C [P6₃/mmc, No. 194], dilute Ru impurity; ML-r2SCAN+rVV10; enthalpy of dissolution of the solute from its elemental form: 5.32 eV
Mo [Im-3m], dilute Si solute; ML-r2SCAN meta-GGA; enthalpy of dissolution of the solute from its elemental form: -0.54 eV